Surrogate-model predictions

Ru5Si3(110) [Pbam] on top of Si(110) [Fd-3m] by ML-predicted r2SCAN+rVV10 (remark: this method failed a lab check: work of separation) -> work of separation W_sep 4.11 J/m^2
CoAl(110) on NbN(110) (rock salt structure) by ML-predicted r2SCAN+rVV10 (remark: this method has passed no lab check, and failed one on pairs that react) -> work of separation W_sep 3.35 J/m^2
P63/mcm Zr5Al3C(0001) on Fm-3m Pt(111) by ML-predicted r2SCAN+rVV10 -> work of separation W_sep 5.1 J/m^2
P6222 NbSi2(10-10) on Pn-3m Ag2O(110) by ML-predicted r2SCAN+rVV10 (remark: this method failed a lab check: work of separation) -> work of separation W_sep 3.45 J/m^2
Fm-3m Th(100) on P63/mmc Cr2AlC(0001) by ML-predicted r2SCAN+rVV10 -> work of separation W_sep 3.41 J/m^2
F-43m NiMnSb(110) on P41212 SiO2(100) by ML-predicted r2SCAN+rVV10 (remark: this method failed a lab check: work of separation) -> work of separation W_sep 2.03 J/m^2
PbSb2O6(11-20) [P-31m] on top of MoS2(0001) [P63/mmc] by ML-predicted r2SCAN+rVV10 -> work of separation W_sep 0.31 J/m^2
MoB(001) [I41/amd] on top of MgF2(110) [P42/mnm] by ML-predicted r2SCAN+rVV10 (remark: this method failed a lab check: work of separation) -> work of separation W_sep 0.8 J/m^2